These calculated values have been blurred a little, so none is exact

Ga2O3 [C2/m], interstitial Al diffusion, β-phase, charge +3 by approximate HSE06 -> migration energy (along [0 0 1]) 0.78 eV